# Surrogate-model predictions

formula, space group, case, theory, result
BeHgPO4, #33, "neutral O-site vacancy (V_O), O-rich conditions", ML-r²SCAN, formation energy 3.78 eV
In2Y3Li5C10N20, #4, -, ML-r2SCAN+rVV10, bulk modulus 65 GPa